| formula | method | remark | mean coordination |
|---|---|---|---|
| amorphous Zr31Sn54S15 | ML-r2SCAN+rVV10 | a learned potential made the glass | 7 |
| Se-Ge-Te-Si glass (24 at.% Ge, 15 at.% Te and 6 at.% Si, balance Se) | ML-r2SCAN+rVV10 | a learned potential made the glass | 3 |
| Ca-Zr-B glass (35 at.% Zr and 23 at.% B, balance Ca) | ML-r²SCAN | a learned potential made the glass | 12 |
| Te-Si-Sb glass (43 at.% Si and 10 at.% Sb, balance Te) | ML-r2SCAN+rVV10 | a learned potential made the glass | 3 |